{"compound": "1L ZrS3 contacted by PtTe2", "method": "ML-r2SCAN+rVV10 with HSE06 band edges", "remark": "this method failed a lab check", "φBn [eV]": 0.1}